Estimates for ideal, clean interfaces

BaPd(010)/NiSi2(110) was studied in ML-estimated r2SCAN+rVV10, where its ideal work of separation (W_sep) equals 1.26 J/m². Within ML-estimated r2SCAN+rVV10, Mg3Nb6O11(0001)/Cs2SnCl6(111) is found to have an ideal work of separation (W_sep) of 0.83 J/m². Within ML-estimated r2SCAN+rVV10, GaS(0001)/HgI2(001) is found to have an ideal work of separation (W_sep) of 0.18 J/m². Pt3Ge(112)/Si(110) was studied in ML-estimated r2SCAN+rVV10 (remark: this method failed a lab check: work of separation), where its ideal work of separation (W_sep) equals 3.51 J/m². Within ML-estimated r2SCAN+rVV10, Cu2CdSiS4(010)/MgCl2(0001) is found to have an ideal work of separation (W_sep) of 0.21 J/m². NbP(103)/Nb2B3(010) was studied in ML-estimated r2SCAN+rVV10, where its ideal work of separation (W_sep) equals 4.25 J/m². TiSi2(010) [Cmcm]/Tm(0001) was studied in ML-estimated r2SCAN+rVV10, where its ideal work of separation (W_sep) equals 3.7 J/m². CrB(111)/ZnCN2(100) was studied in ML-estimated r2SCAN+rVV10 (remark: this method failed a lab check: work of separation), where its ideal work of separation (W_sep) equals 0.82 J/m². Within ML-estimated r2SCAN+rVV10, PbZrO3(001)/NbRuSb(100) is found to have an ideal work of separation (W_sep) of 1.51 J/m². BaWO4(101) (scheelite type) covered by Li(110) was studied in ML-estimated r2SCAN+rVV10 (remark: this method failed a lab check: a work of adhesion's change between two substrates), where its separation work equals 0.72 J/m². CoB(110)/Zn(0001) was studied in ML-estimated r2SCAN+rVV10, where its ideal work of separation (W_sep) equals 2.91 J/m². Within ML-estimated r2SCAN+rVV10, Si3Ge(110) [diamond structure (100)]/rhombohedral LaAlO3(01-12) is found to have an ideal work of separation (W_sep) of 2.2 J/m². InTe(100)/Ca3SnO(100) was studied in ML-estimated r2SCAN+rVV10 (remark: this method failed a lab check: work of separation), where its ideal work of separation (W_sep) equals 0.84 J/m². FeAs2(010)/LiZnP(110) was studied in ML-estimated r2SCAN+rVV10, where its ideal work of separation (W_sep) equals 0.67 J/m². Within ML-estimated r2SCAN+rVV10, ZnTe(111)A/BaF2(111) is found to have an ideal work of separation (W_sep) of 0.56 J/m². Cu3Au(111)/YbIn(100) was studied in ML-estimated r2SCAN+rVV10, where its ideal work of separation (W_sep) equals 2.51 J/m². Within ML-estimated r2SCAN+rVV10, Lu(10-11)/HfSiO4(100) (remark: this method failed a lab check: work of separation) is found to have an ideal work of separation (W_sep) of 1.9 J/m². CuInS2(101)/NaRhO2(0001) was studied in ML-estimated r2SCAN+rVV10, where its ideal work of separation (W_sep) equals 0.77 J/m². PbO(100)/CaMg2Bi2(0001) was studied in ML-estimated r2SCAN+rVV10, where its ideal work of separation (W_sep) equals 0.37 J/m². Within ML-estimated r2SCAN+rVV10, LaInO3(001)/CuInS2(101) is found to have an ideal work of separation (W_sep) of 1.33 J/m². Fe4N(100)/NiSb(10-10) was studied in ML-estimated r2SCAN+rVV10, where its ideal work of separation (W_sep) equals 2.84 J/m². Pt(111)/PrPt2(100) was studied in ML-estimated r2SCAN+rVV10, where its ideal work of separation (W_sep) equals 3.95 J/m². Cr2AlC(0001)/Bi2Se3(0001) was studied in ML-estimated r2SCAN+rVV10 (remark: this method failed a lab check: work of separation), where its ideal work of separation (W_sep) equals 2.24 J/m². Within ML-estimated r2SCAN+rVV10, TiGa3(001)/Mo(110) is found to have an ideal work of separation (W_sep) of 4.76 J/m². Zr5Te4(110)/TiSi(110) was studied in ML-estimated r2SCAN+rVV10, where its ideal work of separation (W_sep) equals 1.34 J/m². Within ML-estimated r2SCAN+rVV10, LiTl(111)/trigonal SiO2(10-10) (remark: this method failed a lab check: work of separation) is found to have an ideal work of separation (W_sep) of 2.46 J/m². Within ML-estimated r2SCAN+rVV10, TiN(100)/Hf2Te(100) is found to have an ideal work of separation (W_sep) of 1.64 J/m². Within ML-estimated r2SCAN+rVV10, Pd4S(001)/Pb(111) is found to have an ideal work of separation (W_sep) of 2.73 J/m². Within ML-estimated r2SCAN+rVV10, LaAlO3(11−20) (rhombohedral perovskite type) covered by La(111) (remark: this method failed a lab check: a work of adhesion's change between two substrates) is found to have a separation work of 1.67 J/m². P63/mmc Mg(10-11) on Pnma Ni2Si(101) was studied in ML-estimated r2SCAN+rVV10, where its ideal work of separation (W_sep) equals 2.64 J/m². Pb(111)/Mo3B2(110) was studied in ML-estimated r2SCAN+rVV10, where its ideal work of separation (W_sep) equals 2.6 J/m². Within ML-estimated r2SCAN+rVV10, CaNb2O4(100)/ZnIn2Se4(100) is found to have an ideal work of separation (W_sep) of 1.28 J/m².